About these data: all values are estimated by a machine-learned model of the named method and are neither calculated nor measured. Some random noise has been added.

For Cu(111) on HfSiO4(100) (zircon structure) with aluminum at 3/4 monolayer coverage trapped beneath the film (remark: this method failed a lab check: a work of adhesion's change between two substrates), the work of adhesion (energy per area to part the interface into relaxed surfaces, leaving the impurity where the energy is lower) at the ML-estimated r2SCAN+rVV10 level of theory is about 1.3 J m⁻².
The ML-estimated HSE06 hybrid DFT functional places the attachment energy (one extra neutral interstitial joining a neutral cluster, positive if bound) for the complex formed when an extra chromium atom between lattice sites joins a vacancy whose nearest neighbours include three As in diamond cubic silicon at 1.9 eV.
In this work, the relaxed separation work for a film of Sn(100) on HfGeO4(001) (scheelite structure) with hydrogen at a dose of 2.1e14 cm^-2 at the interface (remark: not checked against measurements) at the ML-estimated r2SCAN meta-GGA level is 0.20 J m⁻².
Note that the ML-estimated r2SCAN meta-GGA film-substrate work of separation (including relaxation, with the impurity remaining on the surface where it is more stable) for the Bi(0001)/Ti2N(101) (anti-rutile structure) interface with fluorine impurities at 6.2e14 cm⁻² (remark: not checked against measurements) is 0.1 J m⁻².
[ML-estimated HSE06 hybrid DFT] The binding energy (positive if they attract) (between neutral defects) for substitutional oxygen paired with substitutional copper in diamond cubic silicon (#227) is 1.7 eV.
Property: interface segregation energy; system: an interstitial platinum atom at an interface site in the Nb3Rh (relaxed from COD 1538197)/Si(001) stack (remark: an idealized interface); ML-estimated r2SCAN meta-GGA value: -1.9 eV.
According to ML-estimated r2SCAN meta-GGA, the relaxed work of separation (impurity left on the energetically preferred surface) for Sb(0001) on YB6(111) (calcium hexaboride structure) with titanium at a coverage of 1.43 ML where the two meet (remark: not checked against measurements) equals 1.8 J m⁻².
When Sn(100) on Al2O3(0001) (corundum structure) with a sheet density of 1.1e15 boron atoms per cm² trapped beneath the film (remark: not checked against measurements) is treated with ML-estimated r2SCAN meta-GGA, the relaxed work of separation is 0.8 J m⁻².
The ML-estimated HSE06 hybrid DFT E_bind (energy cost of separating the pair) for neutral pair from neutral constituents for the silver–zinc complex (Ag(i)–Zn(i)) in zinc-blende SiGe (ordered alloy) is 0.48 eV.
When an interstitial hafnium atom added to a single N2V defect in diamond cubic Si (Fd-3m) (remark: all defects neutral) is treated with ML-estimated HSE06 hybrid DFT, the binding energy of the added interstitial is 3.4 eV.
Modelling S on Si's site next to W on Si's site in zinc-blende SiGe (F-43m, an ordered alloy) with ML-estimated HSE06 hybrid DFT, one finds that the binding energy Eb (neutral defects, positive = bound) is 1.3 eV.
Our ML-estimated r2SCAN+rVV10 estimate of the work of separation (relaxed, with the impurity staying on whichever surface gives the lower energy) for Rh(111)/IrO2(101) (rutile structure) with 6.1 sulfur atoms per square nanometre between film and substrate (remark: this method has passed no lab check, and failed one on pairs that react) is 1.02 J m⁻².
Density functional theory with ML-estimated r2SCAN meta-GGA puts the separation energy per unit area (after relaxation, impurity kept on the side that minimizes the energy) for an overlayer of W(110) on C-terminated W2C(110) (ζ-Fe2N structure) with a sheet density of 1.1e15 magnesium atoms per cm² at the buried interface (remark: not checked against measurements) at 2.48 J m⁻².
Method: ML-estimated HSE06 hybrid DFT; property: neutral-interstitial binding energy; structure: the SeV complex in diamond-cubic Ge (Fd-3m) with an extra cobalt atom between lattice sites attached; value: 3.4 eV.
According to ML-estimated HSE06 hybrid DFT, the binding energy Eb for neutral defects (isolated defects minus complex) for a close oxygen Frenkel pair in cubic Y2O3 equals 7.7 eV.
Applied to carbon at a site normally held by Se directly beside beryllium substituting for W in monolayer WSe2 (remark: all defects neutral), ML-estimated HSE06 hybrid DFT gives the defect-pair binding energy as about 1.4 eV.
